Machine-learning estimates for real and hypothetical materials

hexagonal WS₂(0001)/tetragonal ZrO₂(100) stack, lattice match 4 | ML-r2SCAN+rVV10 (remark: this method failed a lab check) | work of separation W_sep 0.48 J m-2
cubic LiBr(100)/cubic Sc₃InN(100) stack | ML-r2SCAN+rVV10 (remark: this method failed a lab check) | work of separation W_sep 0.75 J m-2